Surrogate-model predictions

crystal, functional, remark, work of separation [J/m²]
hexagonal PtSn (10-10) on cubic ScS (100), ML-predicted r²SCAN+rVV10, -, 1.12
hexagonal Nb5N6 (10-10) on rhombohedral Ti5Al2C3 (0001), ML-predicted r²SCAN+rVV10, -, 4.1
hexagonal PbI2 (0001) [4H polytype] on hexagonal Al5C3N (0001), ML-predicted r²SCAN+rVV10, -, 0.27
hexagonal HfB2 (10-11) on tetragonal TaRu (101), ML-predicted r²SCAN+rVV10, -, 5.19
cubic YP (100) on trigonal HfTe2 (0001), ML-predicted r²SCAN+rVV10, -, 0.5
hexagonal NbN (10-10) on tetragonal CuMnAs (001), ML-predicted r²SCAN+rVV10, -, 2.33
hexagonal Zr (10-10) on hexagonal BeO (0001)A, ML-predicted r²SCAN+rVV10, this method failed a lab check: work of separation, 2.44
tetragonal CuAu (110) on cubic NdSe (100), ML-predicted r²SCAN+rVV10, -, 1.76
Im-3m V(110) on P-3m1 BaMg2Bi2(10-11), ML-predicted r²SCAN+rVV10, this method failed a lab check: work of separation, 1.61
orthorhombic PdSi (011) on orthorhombic Rb2PtS2 (001), ML-predicted r²SCAN+rVV10, this method failed a lab check: work of separation, 0.5
hexagonal LiPd (10-11) on tetragonal NbP (103), ML-predicted r²SCAN+rVV10, -, 2.43
orthorhombic Ir2Si (010) on cubic La (100), ML-predicted r²SCAN+rVV10, -, 3.72
hexagonal LaZn5 (0001) on tetragonal Pt3Ge (101), ML-predicted r²SCAN+rVV10, -, 3.6
cubic TiN (100) on cubic SrCl2 (111), ML-predicted r²SCAN+rVV10, this method failed a lab check: work of separation, 0.32
ζ-Fe2N-type W2C (010) on hexagonal MgB2 (0001), ML-predicted r²SCAN+rVV10, -, 5.31
Fm-3m LaSe(100) on P63/mmc Pt2B(10-10), ML-predicted r²SCAN+rVV10, -, 2.55
P42/mnm CoGa3(001) on P4/nmm TaMoN(001), ML-predicted r²SCAN+rVV10, -, 1.9
tetragonal Zr9S2 (001) on cubic YZn (100), ML-predicted r²SCAN+rVV10, -, 3.28
orthorhombic ScGe2 (010) on cubic PbTe (111), ML-predicted r²SCAN+rVV10, this method failed a lab check: work of separation, 1.12
cubic LiZn (111) on tetragonal MoO2 (101), ML-predicted r²SCAN+rVV10, -, 2.05
hexagonal YCu5 (11-21) on cubic AuZn (110), ML-predicted r²SCAN+rVV10, -, 2.87
Cmcm Gd3NbO7(100) on Fd-3m La2Zr2O7(110), ML-predicted r²SCAN+rVV10, -, 2.05
hexagonal NiAs (10-11) on face-centered cubic Rh (111), ML-predicted r²SCAN+rVV10, -, 3.52
cubic HfRu (111) on CsCl-type TiRe (100), ML-predicted r²SCAN+rVV10, -, 5.22
cubic ScPtSb (110) on tetragonal ZnF2 (100), ML-predicted r²SCAN+rVV10, -, 1.43
hexagonal ZrB2 (0001) on tetragonal AgInSe2 (103), ML-predicted r²SCAN+rVV10, this method failed a lab check: work of separation, 2.96
cubic LaZn (111) on hexagonal Nb4AlC3 (0001), ML-predicted r²SCAN+rVV10, -, 2.95
Al3Sc (111) bonded to anti-anatase-structured Mo2N (101), ML-predicted r²SCAN+rVV10, "this method has passed no lab check, and failed one on pairs that react", 3.22
P21/m ZrTe3(001) on Cmcm BaCu4S3(011), ML-predicted r²SCAN+rVV10, this method failed a lab check: work of separation, 0.52
Fm-3m Pt(110) on Pm-3m CsPbCl3(100), ML-predicted r²SCAN+rVV10, this method failed a lab check: work of separation, 1.2
cubic FeNi3 (110) on rhombohedral KHoS2 (10-14), ML-predicted r²SCAN+rVV10, this method failed a lab check: work of separation, 1.62
Pm-3m NbRh3(110) on P-4m2 AlGaAs2(001) [zincblende (100)], ML-predicted r²SCAN+rVV10, this method failed a lab check: work of separation, 3.16